{"formula": "Fe2TeO5F2", "sg": "#8", "xc": "ML-r2SCAN+U and HSE06", "ionic dielectric constant": 10.0}